Machine-learning estimates, not calculations

{"formula": "Pmmn Ag3Sn(100) on an I41/amd YPO4(100) substrate", "xc": "ML-estimated r2SCAN+rVV10", "remark": "this method failed a lab check: work of separation", "ideal work of separation [J m⁻²]": 0.55}
{"formula": "P-31c Ti3O(0001) on F-43m CdSe(111)A", "xc": "ML-estimated r2SCAN+rVV10", "remark": "this method failed a lab check: work of separation", "ideal work of separation [J m⁻²]": 2.49}
{"formula": "F-43m BeSe(100) on a P-3m1 SrMg2As2(0001) substrate", "xc": "ML-estimated r2SCAN+rVV10", "ideal work of separation [J m⁻²]": 1.08}
{"formula": "P-6m2 LiPd(10-11) on a Pm-3m CuAu3(111) substrate", "xc": "ML-estimated r2SCAN+rVV10", "ideal work of separation [J m⁻²]": 2.64}
{"formula": "P213 RhSi(110) on a P63/mmc Er(0001) substrate", "xc": "ML-estimated r2SCAN+rVV10", "ideal work of separation [J m⁻²]": 3.66}
{"formula": "I41/amd Sn(101) on a F-43m AlP(111)B substrate", "xc": "ML-estimated r2SCAN+rVV10", "remark": "this method failed a lab check: work of separation", "ideal work of separation [J m⁻²]": 1.02}
{"formula": "Ir(001) on a rock salt-type MgO(110) substrate", "xc": "ML-estimated r2SCAN+rVV10", "remark": "this method failed a lab check: a work of adhesion's change between two substrates", "ideal work of separation [J m⁻²]": 2.12}
{"formula": "Fd-3m YNi2(100) on a R32 Ni3S2(10-11) substrate", "xc": "ML-estimated r2SCAN+rVV10", "ideal work of separation [J m⁻²]": 2.53}
{"formula": "P-3m1 Sc2C(0001) on Cmcm NiB(010)", "xc": "ML-estimated r2SCAN+rVV10", "ideal work of separation [J m⁻²]": 3.66}
{"formula": "I41/amd WB(001) on a Pm-3m FeRh(110) substrate", "xc": "ML-estimated r2SCAN+rVV10", "ideal work of separation [J m⁻²]": 4.63}
{"formula": "Pnma BaCO3(101) on Pm-3m SrTiO3(100)", "xc": "ML-estimated r2SCAN+rVV10", "ideal work of separation [J m⁻²]": 0.97}
{"formula": "Im-3m W(110) on a F-43m InSb(100) substrate", "xc": "ML-estimated r2SCAN+rVV10", "remark": "this method failed a lab check: work of separation", "ideal work of separation [J m⁻²]": 2.55}